Machine-learning estimates, not calculations

{"compound": "Al₃Sc(111) on an Al₂O₃(112̄0) (corundum type) substrate", "method": "ML-predicted r²SCAN+rVV10", "remark": "this method failed a lab check: a work of adhesion's change between two substrates", "W_sep [J m⁻²]": 1.26}
{"compound": "Tc(0001) on a BaMoO₃(100) substrate", "method": "ML-predicted r²SCAN+rVV10", "W_sep [J m⁻²]": 2.83}
{"compound": "Ta₆S(101̄) on a Ti₂O(0001) substrate", "method": "ML-predicted r²SCAN+rVV10", "W_sep [J m⁻²]": 4.13}
{"compound": "RuO₂(100) on a SrTa₂O₆(100) substrate", "method": "ML-predicted r²SCAN+rVV10", "remark": "this method failed a lab check: work of separation", "W_sep [J m⁻²]": 1.48}
{"compound": "Pnma Ru2Si(010) on P63/mmc MnBi(10-10)", "method": "ML-predicted r²SCAN+rVV10", "W_sep [J m⁻²]": 2.25}
{"compound": "In₂Ge₂O₇(110) on an AlP(110) substrate", "method": "ML-predicted r²SCAN+rVV10", "W_sep [J m⁻²]": 1.81}
{"compound": "FeRh(111) on a PbSe(100) substrate", "method": "ML-predicted r²SCAN+rVV10", "remark": "this method failed a lab check: work of separation", "W_sep [J m⁻²]": 1.63}
{"compound": "ZrMo₂(110) on a ThSe₂(101) substrate", "method": "ML-predicted r²SCAN+rVV10", "remark": "this method failed a lab check: work of separation", "W_sep [J m⁻²]": 1.91}
{"compound": "NbAs₂(201̄) on a Bi₂O₂Te(112) substrate", "method": "ML-predicted r²SCAN+rVV10", "remark": "this method failed a lab check: work of separation", "W_sep [J m⁻²]": 0.82}
{"compound": "Pm-3m TaIr3(111) on Pnnm OsAs2(010)", "method": "ML-predicted r²SCAN+rVV10", "remark": "this method failed a lab check: work of separation", "W_sep [J m⁻²]": 3.25}
{"compound": "NiSb(101̄0) on a PtGe₂(101) substrate", "method": "ML-predicted r²SCAN+rVV10", "W_sep [J m⁻²]": 1.34}
{"compound": "La(001) on a rock salt-type TaC(110) substrate", "method": "ML-predicted r²SCAN+rVV10", "remark": "this method has passed no lab check, and failed one on pairs that react", "W_sep [J m⁻²]": 3.71}
{"compound": "MoSi₂(101) on a Cr(100) substrate", "method": "ML-predicted r²SCAN+rVV10", "W_sep [J m⁻²]": 3.63}
{"compound": "Sn(110) on a WSe₂(0001) substrate", "method": "ML-predicted r²SCAN+rVV10", "remark": "this method failed a lab check: work of separation", "W_sep [J m⁻²]": 0.36}
{"compound": "P6/mmm LaZn5(10-10) on P4/mmm MnPt(110)", "method": "ML-predicted r²SCAN+rVV10", "W_sep [J m⁻²]": 3.15}
{"compound": "Pb₂O₃(101̄) on a LiF(100) substrate", "method": "ML-predicted r²SCAN+rVV10", "W_sep [J m⁻²]": 0.47}